Estimated by a model fitted to DFT

crystal, functional, remark, work of separation [J/m²]
cubic SrMg(110)/L21 Co2MnAl(100) stack, estimated r2SCAN+rVV10, -, 2.44
cubic LaRh2(100)/tetragonal Hf2Si(101) stack, estimated r2SCAN+rVV10, -, 3.97
Au(111) coating on GeO2(110) (rutile type), estimated r2SCAN+rVV10, this method failed a lab check: a work of adhesion's change between two substrates, 0.64
Pmmn Cu3Al(001) on Cmcm Y3Ge4(001), estimated r2SCAN+rVV10, -, 2.2
scheelite-type SrZnF4(101)/tetragonal TmOI(001) stack, estimated r2SCAN+rVV10, -, 0.26
Fd-3m NdPt2(110) on I4/mcm V5Si3(100), estimated r2SCAN+rVV10, -, 4.02
Fm-3m Cu(111) on P63/mmc Ti(10-11), estimated r2SCAN+rVV10, -, 3.97
orthorhombic Hf3AlN(001)/cubic Ge(110) stack, estimated r2SCAN+rVV10, this method failed a lab check: work of separation, 2.7
chalcopyrite CaGeN2(110)/orthorhombic BaSi2O5(100) stack, estimated r2SCAN+rVV10, -, 0.69
orthorhombic TiGe2(111)/tetragonal VNi3(001) stack, estimated r2SCAN+rVV10, -, 3.71
Ir(001) coating on zircon-type YPO4(100), estimated r2SCAN+rVV10, this method failed a lab check: a work of adhesion's change between two substrates, 0.97
cubic LaH2(110)/cubic Na2Se(110) stack, estimated r2SCAN+rVV10, this method failed a lab check: work of separation, 0.65
P42/mnm IrO2(100) on P4/nmm CuMnAs(100), estimated r2SCAN+rVV10, -, 3.17
pyrite-type CuS2(100)/cubic ZrRh3(110) stack, estimated r2SCAN+rVV10, -, 3.14
monoclinic MoO2(100)/cubic ScPt3(111) stack, estimated r2SCAN+rVV10, -, 2.46
cubic YIr2(100)/cubic HfB12(110) stack, estimated r2SCAN+rVV10, -, 4.13
Pm-3m YZn(100) on Pm-3m TbHg(111), estimated r2SCAN+rVV10, -, 2.46
monoclinic Sr2Ru3O10(100)/orthorhombic YSi(001) stack, estimated r2SCAN+rVV10, -, 2.84
cubic Mo3Ge(110)/tetragonal Nb5Se4(100) stack, estimated r2SCAN+rVV10, -, 2.55
Fm-3m BaS(100) on Fm-3m Li3Sb(100), estimated r2SCAN+rVV10, -, 0.98
tetragonal Pd4S(001)/cubic TmAu(100) stack, estimated r2SCAN+rVV10, -, 4.36
orthorhombic PtGe2(110)/α-MoB(001) stack, estimated r2SCAN+rVV10, -, 2.16
hexagonal WC(10-10)/cubic ZrRu(100) stack, estimated r2SCAN+rVV10, -, 5.15
hexagonal La(0001)/trigonal Hf2N2S(0001) stack, estimated r2SCAN+rVV10, this method failed a lab check: work of separation, 2.71
orthorhombic PtSi(100)/rhombohedral B6P(0001) stack, estimated r2SCAN+rVV10, this method failed a lab check: work of separation, 3.11
Zn(0001) coating on K-ended cubic perovskite-type KMgF3(001), estimated r2SCAN+rVV10, this method failed a lab check: a work of adhesion's change between two substrates, 0.24
A15 Cr3Si(111)/hexagonal K3Sb(0001) stack, estimated r2SCAN+rVV10, this method failed a lab check: work of separation, 1.35
tetragonal NbP(001)/rhombohedral Al2O3(0001) stack, estimated r2SCAN+rVV10, this method failed a lab check: work of separation, 1.74
β′-NbRu(110)/tetragonal TiAl(101) stack, estimated r2SCAN+rVV10, -, 4.22
C49 ZrSi2(021)/rhombohedral RbLuO2(10-14) stack, estimated r2SCAN+rVV10, this method failed a lab check: work of separation, 0.67
cubic SrPd2(100)/cubic VN(100) stack, estimated r2SCAN+rVV10, -, 1.95
tetragonal Pd4S(001)/orthorhombic SrGd2O4(001) stack, estimated r2SCAN+rVV10, this method failed a lab check: work of separation, 1.47